formula & symmetry & theory & result \\
\hline
Cd21 Hg7 Na4 Si1 Te32 & No. 121 & ML-r2SCAN+rVV10 and r2SCAN & mean longitudinal polar phonon 15.4 meV \\
Li1 Mo1 O6 V1 & No. 11 & ML-r2SCAN with spin–orbit coupling & conduction spin splitting coefficient α 0.0000 eV Å \\